Estimates, from a fitted model

We study Sr<sub>2</sub>CoTi<sub>0.1</sub>Si<sub>1.9</sub>O<sub>7</sub>, whose ML-estimated static relative permittivity is 9.3.
The ML-estimated static permittivity of Ca0.75Ba0.25Co0.92Al0.16Si1.92O6 is 6.9 (room temperature).
For comparison, GeO (P4/nmm) has an ML-estimated dielectric constant of 15.
Ba2TbTa0.1Nb0.9Ce0.018O6.04 — ML-estimated ε_0: 87